Calculated results with some random noise added

{"compound": "4H-CSi", "space_group": "P63mc, No. 186", "system": "vanadium dopant on a Si site complexed with a C interstitial", "method": "approximate HSE06", "charge-state transition level (0/-) referenced to the VBM [eV]": 1.87}
{"compound": "baddeleyite (ZrO2)", "system": "substitutional lanthanum on the zirconium sublattice paired with niobium replacing a zirconium atom", "method": "approximate HSE06", "energy of the +1/0 transition above the valence band top [eV]": 0.02}
{"compound": "α-Al2O3", "system": "nearest-neighbor pair of Zn in place of one Al atom and La replacing an Al atom", "method": "approximate HSE06", "remark": "La_Al–Zn_Al(+3) may not be converged; the host may rearrange around La_Al–Zn_Al(+2); the host may rearrange around La_Al–Zn_Al(+3)", "ε(+3/+2) − E_V [eV]": -0.35}
{"compound": "diamond cubic Si", "space_group": "Fd-3m", "system": "Cl interstitial adjacent to the Se-on-Si substitution", "method": "approximate HSE06", "energy of the +1/0 transition above the valence band top [eV]": 1.05}
{"compound": "monoclinic HfO2", "space_group": "P21/c", "system": "S replacing an O atom paired with Y substituting for Hf", "method": "approximate HSE06", "remark": "a level of S_O–Y_Hf may be missing", "position of the +3/+1 level above the VBM [eV]": 1.79}